Machine-learning estimates, not calculations

Task: estimate the ML-estimated r2SCAN+rVV10 result for Pm-3m HoMg(110) on Fd-3m ZrMo2(100).
Answer: work of separation 3.16 J m⁻²

Task: estimate the ML-estimated r2SCAN+rVV10 result for R-3m NaHF2(11-20) on Pm-3m CsBr(110).
Answer: work of separation 0.39 J m⁻²

Q: What does ML-estimated r2SCAN+rVV10 give for P$\bar{4}$m2 InGaAs$_2$(100) [zincblende (110)] on I$\bar{4}$2m Cu$_2$CdSiTe$_4$(001)?
A: The work of separation is 0.51 J m⁻².

Q: What does ML-estimated r2SCAN+rVV10 give for Fddd TiSi$_2$(001) on Pnma TiSi(001)?
A: The work of separation is 2.78 J m⁻².

Task: estimate the ML-estimated r2SCAN+rVV10 result for Pm$\bar{3}$m LaZn(100) on Pm$\bar{3}$m BaNbO$_3$(100).
Answer: work of separation 2.4 J m⁻²

Q: What does ML-estimated r2SCAN+rVV10 give for P$\bar{6}$m2 GaSe(0001) on I4$_1$/amd HfSiO$_4$(101)?
A: The work of separation is 0.46 J m⁻².

Task: estimate the ML-estimated r2SCAN+rVV10 result for P213 PdGa(100) on P63/mmc Zr2InN(10-10).
Answer: work of separation 1.82 J m⁻²

Task: estimate the ML-estimated r2SCAN+rVV10 result for I$\bar{4}$ Zr$_3$Te(100) on Pnma CaZrO$_3$(010) (remark: this method failed a lab check: work of separation).
Answer: work of separation 2.26 J m⁻²

Task: estimate the ML-estimated r2SCAN+rVV10 result for Pm$\bar{3}$m MgAu(100) on Fm$\bar{3}$m Ag(111).
Answer: work of separation 2.1 J m⁻²

Q: What does ML-estimated r2SCAN+rVV10 give for Immm V$_3$B$_4$(110) on I4/mmm Ba$_3$In$_2$O$_6$(001) (remark: this method failed a lab check: work of separation)?
A: The work of separation is 1.78 J m⁻².

Q: What does ML-estimated r2SCAN+rVV10 give for P3$_1$21 BiPO$_4$(10$\bar{1}$0) on P2$_1$/c LaVO$_4$(001)?
A: The work of separation is 1.14 J m⁻².

Q: What does ML-estimated r2SCAN+rVV10 give for P63/mmc TiSe(10-10) on F-43m CuCl(110) (remark: this method failed a lab check: work of separation)?
A: The work of separation is 0.25 J m⁻².

Q: What does ML-estimated r2SCAN+rVV10 give for Fd$\bar{3}$m MgCu$_2$(110) on P2$_1$/c Ba$_3$As$_{14}$(010) (remark: this method failed a lab check: work of separation)?
A: The work of separation is 1.61 J m⁻².

Q: What does ML-estimated r2SCAN+rVV10 give for P$\bar{6}$m2 WC(10$\bar{1}$0) on P6$_3$/mmc Cd(10$\bar{1}$1)?
A: The work of separation is 1.84 J m⁻².

Task: estimate the ML-estimated r2SCAN+rVV10 result for P$\bar{6}$m2 LiPd(10$\bar{1}$0) on Fm$\bar{3}$m TaC(100).
Answer: work of separation 2.46 J m⁻²

Q: What does ML-estimated r2SCAN+rVV10 give for F$\bar{4}$3m Li$_2$AgSb(110) on P6$_3$mc BeO(11$\bar{2}$0)?
A: The work of separation is 0.56 J m⁻².

Task: estimate the ML-estimated r2SCAN+rVV10 result for Pm-3m MgAu(110) on P-3m1 Ni2In3(10-10).
Answer: work of separation 2.11 J m⁻²

Q: What does ML-estimated r2SCAN+rVV10 give for Pmmn CuTe(001) on P4/nmm PrOBr(001) (remark: this method failed a lab check: work of separation)?
A: The work of separation is 0.26 J m⁻².

Task: estimate the ML-estimated r2SCAN+rVV10 result for Pm$\bar{3}$m Ti$_3$AlN(110) on Pm$\bar{3}$m ScPt(111).
Answer: work of separation 4.09 J m⁻²

Q: What does ML-estimated r2SCAN+rVV10 give for Fm$\bar{3}$m LaMg$_3$(110) on Fm$\bar{3}$m Cs$_2$SnCl$_6$(110) (remark: this method failed a lab check: work of separation)?
A: The work of separation is 1.04 J m⁻².

Q: What does ML-estimated r2SCAN+rVV10 give for Pm$\bar{3}$n V$_3$Sb(100) on R$\bar{3}$c GaF$_3$(10$\bar{1}$4) (remark: this method failed a lab check: work of separation)?
A: The work of separation is 1.87 J m⁻².

Q: What does ML-estimated r2SCAN+rVV10 give for Pnma TiSi(210) on Cmcm BaPd(010)?
A: The work of separation is 1.33 J m⁻².

Q: What does ML-estimated r2SCAN+rVV10 give for P-3m1 HfTe2(0001) on P6/mmm TaB2(10-12)?
A: The work of separation is 1.16 J m⁻².

Q: What does ML-estimated r2SCAN+rVV10 give for I-42d SiO2(100) on I4/mmm Ca4Sb2O(001)?
A: The work of separation is 1.3 J m⁻².